Learned estimates of DFT results for real and hypothetical materials

Cs₄RbNp₃O₁₂ [Immm] was studied in ML-r²SCAN+rVV10, where its shear modulus equals 34.1 GPa.
Rb₂Ag₂ThS₄ [C2/m] was studied in ML-HSE06, where its optical dielectric constant equals 4.86.
Within ML-r²SCAN+rVV10 with HSE06 band edges, a film of Ba₂NF(10-14) (R-3m) on AgGaS₂(110) (I-42d) is found to have a valence band offset E_v(Ba₂NF) − E_v(AgGaS₂) of 0.89 eV.
Within ML-r²SCAN+rVV10 with HSE06 band edges, ML WSi₂N₄ in contact with Ni(111) (remark: this method failed a lab check) is found to have a φ_Bn of 0.78 eV.
The Ni–As antisite pair in YNi₂As₂ [I4/mmm] (charge: 0) was studied in ML-r2SCAN, where its swap energy ΔE_swap for two nearby atoms equals 2.67 eV.
La₃Co₂O₇ [Cmc2₁] was studied in ML-HSE06, where its estimated energy band gap equals 1.30 eV.
The (001) surface of CaPdIn [Pnma] was studied in ML-r2SCAN, where its WF equals 3.12 eV.
the BaSnO₃/Pb₀.₅Sr₀.₅ZrO₃ heterojunction, (001) orientation, at the in-plane lattice constant of Sr₀.₅Pb₀.₅SnO₃ was studied in an ML model of a dielectric-dependent hybrid with spin–orbit coupling (remark: this method failed a lab check), where its conduction band offset E_c(Sr₀.₅Pb₀.₅ZrO₃) − E_c(BaSnO₃) equals 2.32 eV.
Within ML-r2SCAN, BeTeGe₂O₆ [Cmcm] is found to have an electron band mass of 0.86 m0.
C_O in Sr₃Ga₃SbSi₂O₁₄ [P321] was studied in ML-HSE06 (remark: further charges may be stable), where its E(−/0) - E_VBM equals 3.49 eV.
Sn₄₅Ag₅P₂₇Te₂₃ glass (at.%) was studied in ML-r²SCAN+rVV10 (remark: a learned potential made the glass), where its E-modulus equals 37.5 GPa.
ZnO–SiO₂–Al₂O₃ glass (54.6 mol% ZnO, 36.1 mol% SiO₂, 9.3 mol% Al₂O₃) was studied in ML-r²SCAN+rVV10 (remark: a learned potential made the glass), where its mass density (ρ) equals 3.82 g cm⁻³.
the Ag₃PS₄(100) (Pmn2₁)/HfSiO₄(110) (I4₁/amd) interface was studied in ML-r²SCAN+rVV10 (remark: this method failed a lab check), where its ideal work of separation equals 0.44 J/m2.
Within ML-r2SCAN, the (103) surface of BiGaO₃ [Pm] is found to have a specific surface energy of 0.85 J/m2.
neodymium cuprate [Cmce] was studied in ML-r²SCAN and HSE06, where its static relative permittivity equals 17.8.
The (102) surface of Rh₃Br [I-4] was studied in ML-r2SCAN, where its specific surface energy equals 0.64 J/m2.